At the ML-HSE06 + spin-orbit coupling level, the interface of Al$_{x}$Ga$_{1-x}$As (x = 0.4375) with Ge$_{1-x}$Sn$_{x}$ (x = 0.03125) grown on GaAs(001) shows an estimated band gap of Ge$_{0.96875}$Sn$_{0.03125}$ of 0.58 eV.
At the ML-HSE06 + spin-orbit coupling level, Zn0.25Mg0.75S/ZnSe on GaAs(001) shows an estimated band gap of ZnSe of 2.3 eV.